amorphous Si0.9B0.1O0.43N1.01 on Si / ML-r2SCAN with hybrid band edges (remark: a learned potential made the glass; this method failed a lab check) / electron tunneling barrier: 2.19 eV
KSbCl6 [R-3m] / ML-hybrid DFT (HSE06) / estimated E$_{gap}$: 2.91 eV
Ba2CuTi2Si [Fmmm] / ML-DFT (r2SCAN) / shear modulus G: 18.1 GPa
NbNi$_2$Te$_2$ bilayer / ML-r2SCAN+rVV10 (remark: this method failed a lab check) / work of separation: 0.376 J/m2
Ag$_{0.5}$K$_{0.5}$NbO$_3$/NaTaO$_3$ heterojunction on LaGaO$_3$(001) / an ML model of a dielectric-dependent hybrid + SOC (remark: this method failed a lab check) / E$_c$(second layer) - E$_c$(first layer): 1.05 eV
thallium indium fluoride Tl$_3$InF$_6$ [P2$_1$/c] / ML-DFT (r2SCAN) / effective mass (holes): 2.39 mₑ
BaNb3O6 [P6322] / ML-DFT (r2SCAN) / E$_f$: -2.83 eV per atom
selenium [Fm-3m], Al at infinite dilution / ML-DFT (r2SCAN) / heat of solution ΔH$_{sol}$ from the pure element: -1.74 eV
Cl2ZrF6 [P-3m1] / ML-HSE06+D3 / E$_f$: -2.34 eV per atom
ordered Sn$_{0.5}$Ge$_{0.5}$Te [Pm], Br dopant on a Te site (BrTe) / an ML model of the study of a defect (r2SCAN+rVV10, against HSE06's band edges) (remark: further charges may be stable) / E$_f$(defect) at E$_F$ = (E$_V$ + E$_C$)/2 for the most favorable chemical potentials: 0.91 eV
scandium zirconium sulfide Sc$_2$ZrS$_5$ [Pnma], (100) slab, from the bulk band edges / ML-hybrid DFT (HSE06) / valence band maximum below the vacuum level: 6.11 eV
Zn0.8125Mg0.1875Se0.5625Te0.4375/In0.375Al0.625As on AlAs0.75P0.25(001) / ML-HSE06 + SOC (remark: this method failed a lab check) / E$_v$(first layer) - E$_v$(second layer): -0.17 eV